README: all listed values are machine-learned estimates of what the stated method would give and should not be cited as calculations or measurements. Some random noise has been added.

Using estimated HSE06, we find that the E_bind for neutral defects (isolated defects minus complex) for the Ca(B)-Ru(i) complex in zincblende boron nitride is 5.8 eV.
Within the estimated HSE06 approximation, the binding energy (positive if they attract) (between neutral defects) for Pt on Ca's site next to Sc on Ca's site in CaF2 (Fm-3m) takes the value 1.7 eV.
[estimated HSE06] The binding energy (energy released on pairing) for neutral pair from neutral constituents for fluorine in an interstitial position next to chlorine on the nitrogen site (F_{i}–Cl_{N}) in zinc-blende BN is 3.5 eV.
The value we adopt for the estimated HSE06 pair binding energy (> 0 is attractive) for neutral pair from neutral constituents of a boron–boron defect pair (Bᵢ–Bᵢ) in tetragonal SrTiO₃ (I4/mcm, #140) is -0.12 eV.
In estimated HSE06, the binding energy (positive if they attract) (between neutral defects) associated with a palladium–vacancy defect pair (Pd_i–V_Zn) in zinc-blende ZnSe (F-43m, #216) is 3.6 eV.
Method: estimated HSE06; property: binding energy (neutral defects, > 0 is attractive); structure: a defect pair of the molybdenum interstitial and zinc replacing titanium in rutile TiO$_{2}$; value: about 4.9 eV.
The estimated HSE06 prediction for the complex binding energy for neutral pair from neutral constituents (energy released on pairing) of the Co-N pair (Co_{Ga}–N_{i}) in indium gallium zinc oxide (P2/m, No. 10, ordered arrangement of the alloy atoms) is about 2.1 eV.
We consider the Bi$_{Y}$-Au$_{i}$ associate in cubic yttrium sesquioxide (Ia$\bar{3}$), for which the estimated HSE06 binding energy E$_{b}$ (neutral pair from neutral constituents, isolated defects minus complex) is about 3.68 eV.
With the estimated HSE06 functional, the E_bind (> 0 is attractive) for neutral defects for Au_W–H_i in 2H-S2W works out to 1.5 eV.
Q: What is the estimated HSE06 binding energy (drop in energy from two distant neutral defects to one neutral pair) for a complex of O on the S sublattice and P on the S sublattice at nearest-neighbour separation in 1L WS2? A: 0.40 eV.
Here the pairing energy for neutral pair from neutral constituents (energy cost of separating the pair) for N on O's site next to Te on O's site in α-quartz SiO2 (P3221) is given by estimated HSE06 as about 1.3 eV.
The estimated HSE06 data give the binding energy (positive = bound) for neutral defects for an O vacancy defect neighboring Re replacing Al in θ-aluminium oxide as 1.5 eV.
For zirconium at an interstitial site paired with ruthenium at an interstitial site (Zr_i–Ru_i) in zinc monoselenide, estimated HSE06 gives the pairing energy for neutral defects (positive if bound) as 2.43 eV.
At the estimated HSE06 level, the pairing energy (neutral defects, energy cost of separating the pair) for the Pt_i-C_i associate in 4H-SiC (P6_3mc, #186) is 2.76 eV.
When a C-on-O substitution adjacent to a Sc-on-Ge substitution (C<sub>O</sub>–Sc<sub>Ge</sub>) in tetragonal germanium oxide is treated with estimated HSE06, the binding energy E<sub>b</sub> (neutral defects, positive = bound) is 0.4 eV.
The estimated HSE06 result for the binding energy of the complex for neutral defects (isolated defects minus complex) of the (Ru_Hf + Ag_i) complex in o-HfO2 (Pca2_1, orthorhombic) is 5.25 eV.
